Task: estimate the ML model of a dielectric-dependent hybrid + spin-orbit coupling result for β-Ga2O3/β-Ga0.5Al1.5O3 (substrate: β-Al0.5In0.25Ga1.25O3(−201)) (remark: this method failed a lab check).
Answer: hole barrier from the first layer into the second 0.36 eV

Q: What does ML-r2SCAN give for the Mg2Ti (21-30) surface [P63/mmc, no. 194]?
A: The work function is 3.68 eV.

Q: What does ML-r2SCAN give for the H3MgNi2 (101) surface [I4/mmm, no. 139]?
A: The surface energy is 1.05 J/m².

Task: estimate the ML-HSE06 result for Ca2MnO6Sc [P21/c, no. 14].
Answer: predicted band gap 0.00 eV

Q: What does ML-r2SCAN give for BaBiMnNaSb2Zr2 [P3m1, no. 156]?
A: The shear modulus is 28.5 GPa.

Task: estimate the ML-r2SCAN result for the CaPd2Pt3 (21-31) surface [P6/mmm, no. 191].
Answer: work function 4.62 eV

Q: What does ML-r2SCAN give for Sc2MnCoRh2Al2 [I-4m2]?
A: The bulk modulus is 134 GPa.

Q: What does ML-r2SCAN give for IrPdSb4 [P21/c, no. 14]?
A: The predicted band gap is 0.00 eV.

Task: estimate the ML-r2SCAN with HSE06 band edges result for antimony at the tin position in CdCu2S2Se2Sn [C2, no. 5] (at the chemical potential limit most favorable to the defect) (remark: further charges may be stable).
Answer: formation energy with Fermi level in mid gap 0.73 eV

Q: What does ML-r2SCAN with HSE06's shift give for amorphous Si34Ga66 (remark: a learned potential made the glass; this method failed a lab check)?
A: The predicted Tauc gap is 1.13 eV.

Task: estimate the ML-r2SCAN+rVV10 result for C3H10Br5Hg2O [P-1, no. 2].
Answer: mean electron mass 0.80 electron masses

Task: estimate the ML-r2SCAN result for BLa3O12W2 [P3, no. 143].
Answer: static permittivity 20.2

Q: What does ML-r2SCAN+rVV10 give for 1L PtS2 in contact with AuAl2(111)?
A: The unrelaxed work of separation is 1.14 J/m².

Q: What does ML-r2SCAN give for dilute-limit Mn incorporation in Re [P63/mmc, no. 194]?
A: The heat of solution from its element is 0.22 eV.

Q: What does an ML model of a dielectric-dependent hybrid + spin-orbit coupling give for Ca0.5Sr0.5SnO3/KTaO3 (substrate: Ba0.5Pb0.5SnO3(001)) (remark: this method failed a lab check)?
A: The electron barrier from the first layer into the second is -0.07 eV.

Q: What does ML-r2SCAN+rVV10 give for cubic SrF2(111) on an orthorhombic Cs2P3(111) substrate (remark: this method failed a lab check)?
A: The work of separation is 0.23 J/m².